A fitted model's guesses for known or invented materials (not first-principles results):

[ML-r²SCAN] Ag host with La solute at T = 700 K: segregation free energy at grain boundaries (ΔF_seg) = -0.9 eV